Estimates for ideal, clean interfaces

| Crystal | Functional | Work of separation [J m⁻²] |
|---|---|---|
| P63/mmc Li3P(0001) on P63/mmc WS2(0001) | ML-predicted r2SCAN+rVV10 | 0.41 |